# Properties predicted by machine learning (not calculations)

| Crystal | Symmetry | System | Functional | Remark | Result |
|---|---|---|---|---|---|
| cubic CaSe (calcium monoselenide) | Fm-3m, cubic | Mg_Ca | ML-r2SCAN+rVV10 with HSE06 band edges | further charges may be stable | acceptor ionization energy (0/-) 3.31 eV |
| ML MoSe2/NbN(100) interface | - | - | ML-r2SCAN+rVV10 | - | energy per unit area to separate the interface into unrelaxed slabs 1.05 J/m² |
| monoclinic Ti8OP3 | C2/m, monoclinic | Vac_P^×, P-rich | ML-r2SCAN | - | defect formation energy 4.44 eV |
| tetragonal YZr2Ir3 | P4/mmm, tetragonal | - | ML-r2SCAN | - | shear modulus G 47.7 GPa |